Estimates from a network trained on simulations for known or invented materials (not calculations)

Calculations on Mn2InMo3Se8 [P321] with ML-DFT (r2SCAN) yield a hole mass of 1.81 m_e.